Estimates, from a fitted model

Columns: ML-estimated bandgap [eV]; ML-estimated Debye temperature [K]
CdHg3Te4 = 0.13, 142
Ba(ZnN)2 = 1.42, 364
CsPBaO4 = 6.89, 266
Tl2NbCuSe4 = 1.64, 143
Sr0.3Ca2.7Ti2Si3O12 = 1.74, 689
ScAlS2Se = 2.47, 299
BaNaLaS3 = 3.39, 254
InSb2Se4Br0.94Cl0.06 = 1.37, 171
BaBe2P2 = 1.17, 431
GaN0.8O0.2 = 3.22, 560
K0.12Rb2.88NaMo2O8 = 4.70, 260
K2Re0.9W0.1H9 = 5.42, 257
SrMg0.16Fe1.84P2 = 0.33, 388
Sm4Nb2Fe2Co3O18 = 1.65, 449
BaGeSe3 = 1.96, 183
I41/amd HfSi0.25Ge0.75O4 = 6.43, 538
InAgS1.5Se0.5 = 1.76, 196
Ce8Sb2Se0.2S14.8 = 1.97, 271
CaSc0.92Al0.08RbS3 = 3.07, 314
Ag2Al0.46Ge0.54Se3 = 1.38, 177
F3RbSr = 10.25, 295
La4GaSbS9 = 2.27, 270
MgTePt2Se2 = 0.88, 208
K3Ga3Sn7P4Se30 = 1.98, 165
Gd6Ga4TeSe16 = 1.64, 221
SrZnSF = 3.03, 326
Mo0.9W0.1S0.62Se1.38 = 1.67, 273
Be0.07Cd0.93Te = 1.67, 163
Rb0.9Na0.1SbSe2 = 1.54, 148
BiLa2Se3.9O0.1 = 0.87, 207
Ag6PSe5Br = 1.51, 147
Rb1.11Tl0.89Mo3Se3O16 = 2.90, 266